Estimated by a model fitted to DFT

We ran ML-HSE06 on a complex of N in place of one O atom and a Ni_i interstitial in polar orthorhombic HfO2 (remark: shallow levels aren't counted) and found that its ε(-1/-3) − E_V is 5.58 eV.